According to ML-RPBE, the (331) surface of Al2AgIr2Pt4 [Fm-3m] has a DFT-RPBE adsorption energy E$_{ads}$ of N of -0.14 eV.